Surrogate-model predictions

Pm-3m MgPd(110) on P4/nmm AgLaOS(001) / ML-estimated r2SCAN+rVV10 (remark: this method failed a lab check: work of separation) / ideal work of separation (W$_{sep}$): 1.64 J/m²
Co$_{2}$FeAl(100)/Ta$_{2}$Si(101) interface / ML-estimated r2SCAN+rVV10 / ideal work of separation (W$_{sep}$): 4.39 J/m²
TaSi$_{2}$(0001) (C40 structure) covered by W(110) / ML-estimated r2SCAN+rVV10 (remark: this method has passed no lab check, and failed one on pairs that react) / separation work: 5.1 J/m²
YPt$_{3}$(110)/YGe$_{3}$(010) interface / ML-estimated r2SCAN+rVV10 / ideal work of separation (W$_{sep}$): 4.4 J/m²
Pd$_{13}$Te$_{3}$(111)/Zr(0001) interface / ML-estimated r2SCAN+rVV10 / ideal work of separation (W$_{sep}$): 4.41 J/m²
P6/mmm AlB2(0001) on Cmcm YGe(010) / ML-estimated r2SCAN+rVV10 / ideal work of separation (W$_{sep}$): 2.66 J/m²
Pd$_{2}$Si(0001) (Fe2P structure) covered by Ni(111) / ML-estimated r2SCAN+rVV10 (remark: this method has passed no lab check, and failed one on pairs that react) / separation work: 3.46 J/m²
TbHg(100)/NiSb(10-10) interface / ML-estimated r2SCAN+rVV10 / ideal work of separation (W$_{sep}$): 2.68 J/m²
SiTe$_{2}$(01-11)/HfB$_{12}$(100) interface / ML-estimated r2SCAN+rVV10 / ideal work of separation (W$_{sep}$): 1.49 J/m²
β-Co(111)/SrWO$_{4}$(001) interface / ML-estimated r2SCAN+rVV10 (remark: this method failed a lab check: work of separation) / ideal work of separation (W$_{sep}$): 0.88 J/m²
LuMg(110)/Mo(110) interface / ML-estimated r2SCAN+rVV10 / ideal work of separation (W$_{sep}$): 3.48 J/m²
Pbam Ru5Si3(110) on Pnma YScO3(100) / ML-estimated r2SCAN+rVV10 (remark: this method failed a lab check: work of separation) / ideal work of separation (W$_{sep}$): 1.64 J/m²
ScB$_{2}$(11-20)/NaErS$_{2}$(10-14) interface / ML-estimated r2SCAN+rVV10 (remark: this method failed a lab check: work of separation) / ideal work of separation (W$_{sep}$): 1.17 J/m²
LiPb(11-20)/tetragonal MoO$_{2}$(100) interface / ML-estimated r2SCAN+rVV10 / ideal work of separation (W$_{sep}$): 1.4 J/m²
CuGaS$_{2}$(110)/KCl(100) interface / ML-estimated r2SCAN+rVV10 / ideal work of separation (W$_{sep}$): 0.28 J/m²
Dy(0001)/MoC(10-11) interface / ML-estimated r2SCAN+rVV10 / ideal work of separation (W$_{sep}$): 3.52 J/m²
monoclinic MoO$_{2}$(010)/Ba$_{3}$P$_{2}$O$_{8}$(0001) interface / ML-estimated r2SCAN+rVV10 (remark: this method failed a lab check: work of separation) / ideal work of separation (W$_{sep}$): 0.66 J/m²
MgF$_{2}$(100)/NaHF$_{2}$(01-12) interface / ML-estimated r2SCAN+rVV10 / ideal work of separation (W$_{sep}$): 0.58 J/m²
Ti$_{3}$O(10-10)/Al$_{4}$CO$_{4}$(110) interface / ML-estimated r2SCAN+rVV10 (remark: this method failed a lab check: work of separation) / ideal work of separation (W$_{sep}$): 2.28 J/m²
F-43m InP(110) on Ima2 Ba2In2O5(100) / ML-estimated r2SCAN+rVV10 / ideal work of separation (W$_{sep}$): 1.82 J/m²
Im-3m Na(110) on P-62m TaN(10-10) / ML-estimated r2SCAN+rVV10 / ideal work of separation (W$_{sep}$): 1.78 J/m²
TiRe(100)/SiO$_{2}$(001) [I-42d] interface / ML-estimated r2SCAN+rVV10 (remark: this method failed a lab check: work of separation) / ideal work of separation (W$_{sep}$): 2.49 J/m²
R-3c Al2O3(0001) on P-3m1 Ge2As2Te5(0001) / ML-estimated r2SCAN+rVV10 / ideal work of separation (W$_{sep}$): 0.48 J/m²
P4/mbm Nb3B2(111) on Pnma Cr3C2(001) / ML-estimated r2SCAN+rVV10 / ideal work of separation (W$_{sep}$): 5.05 J/m²